Rough figures, taken from calculations and perturbed at random

Interstitial N next to interstitial N in monoclinic HfO2 (space group P21/c) was studied in approximate HSE06 (remark: N_i–N_i(-6) can rearrange into a lower defect; N_i–N_i(-6) is lower with its parts further apart; the host may rearrange around N_i–N_i(-6); N_i–N_i(-6) may not be converged; N_i(-3) can rearrange into a lower defect; the host may rearrange around N_i(-3); N_i can rearrange into a lower defect), where its Eb ((Nᵢ-Nᵢ)′′′′′′ formed from Nᵢ′′′ + Nᵢ′′′, isolated defects minus complex) equals -1.44 eV.